Machine-learning estimates, not calculations

the CoSi(110) [P213]/Ti(0001) [P63/mmc] interface was studied in ML-predicted r²SCAN+rVV10, where its work of separation equals 4.31 J/m².
Within ML-predicted r²SCAN+rVV10, the Bi2O2Te(103) [I4/mmm]/GaSb(110) [F-43m] interface is found to have a work of separation of 0.67 J/m².
the ScAl3(110) [Pm-3m]/Na2HgO2(110) [I4/mmm] interface was studied in ML-predicted r²SCAN+rVV10 (remark: this method failed a lab check: work of separation), where its work of separation equals 2.52 J/m².
Within ML-predicted r²SCAN+rVV10, Cmcm SrSn(001) on Pnma SrCaSi(101) (remark: this method failed a lab check: work of separation) is found to have a work of separation of 1.49 J/m².
Within ML-predicted r²SCAN+rVV10, Im-3m Nb(110) on F-43m CuCl(110) (remark: this method failed a lab check: work of separation) is found to have a work of separation of 2.36 J/m².
the VB2(10-12) [P6/mmm]/InN(11-20) [P63mc] interface was studied in ML-predicted r²SCAN+rVV10 (remark: this method failed a lab check: work of separation), where its work of separation equals 3.37 J/m².
Within ML-predicted r²SCAN+rVV10, P4/mbm YB4(001) on P-421c Pd4S(001) is found to have a work of separation of 4.33 J/m².
Within ML-predicted r²SCAN+rVV10, Fdd2 Ba3P4(110) on I-4 ZnAl2Te4(100) is found to have a work of separation of 0.56 J/m².
the NbB(111) [Cmcm]/Zr3Al3C5(0001) [P63/mmc] interface was studied in ML-predicted r²SCAN+rVV10, where its work of separation equals 3.31 J/m².
Within ML-predicted r²SCAN+rVV10, the LaCu2(0001) [P6/mmm]/Na2O(111) [Fm-3m] interface (remark: this method failed a lab check: work of separation) is found to have a work of separation of 0.77 J/m².
Within ML-predicted r²SCAN+rVV10, Pnma P2O5(100) on F-43m BAs(110) is found to have a work of separation of 0.44 J/m².
the Co2MnSi(111) [Fm-3m]/NiGe(101) [Pnma] interface was studied in ML-predicted r²SCAN+rVV10, where its work of separation equals 4.03 J/m².
Within ML-predicted r²SCAN+rVV10, I4/mmm Pt2Si(101) on C2/c Cu6Sn5(100) is found to have a work of separation of 2.1 J/m².
Fm-3m LaMg3(111) on Pnma BaSi2O5(100) was studied in ML-predicted r²SCAN+rVV10 (remark: this method failed a lab check: work of separation), where its work of separation equals 0.93 J/m².
Within ML-predicted r²SCAN+rVV10, the PbS(100) [Fm-3m]/SrF2(111) [Fm-3m] interface is found to have a work of separation of 0.31 J/m².
La(111) bonded to NaF(110) was studied in ML-predicted r²SCAN+rVV10 (remark: this method failed a lab check: a work of adhesion's change between two substrates), where its work of separation equals 0.79 J/m².
Within ML-predicted r²SCAN+rVV10, the Bi4Se3(0001) [R-3m]/Bi2O2Se(103) [I4/mmm] interface (remark: this method failed a lab check: work of separation) is found to have a work of separation of 0.43 J/m².
Rh(001) bonded to MoN(0001) was studied in ML-predicted r²SCAN+rVV10 (remark: this method has passed no lab check, and failed one on pairs that react), where its work of separation equals 3.88 J/m².
P4/mmm TiAl(001) on P4/nmm BaHCl(001) was studied in ML-predicted r²SCAN+rVV10 (remark: this method failed a lab check: work of separation), where its work of separation equals 0.71 J/m².
the Ru(0001) [P63/mmc]/Pd7Se2(10-1) [P21/c] interface was studied in ML-predicted r²SCAN+rVV10, where its work of separation equals 3.5 J/m².
Within ML-predicted r²SCAN+rVV10, P42/mnm Ti2N(110) on P63/mmc Ta2GaC(0001) is found to have a work of separation of 4.1 J/m².
the PtSb(10-10) [P63/mmc]/SrBi2Ta2O9(100) [Cmc21] interface was studied in ML-predicted r²SCAN+rVV10 (remark: this method failed a lab check: work of separation), where its work of separation equals 0.44 J/m².
AgMg(110) on SiC(11−20) (4H structure) was studied in ML-predicted r²SCAN+rVV10 (remark: this method failed its lab check), where its work of separation equals 2.02 J/m².
Pd(001) bonded to PtSi(111) was studied in ML-predicted r²SCAN+rVV10 (remark: this method has passed no lab check, and failed one on pairs that react), where its work of separation equals 3.68 J/m².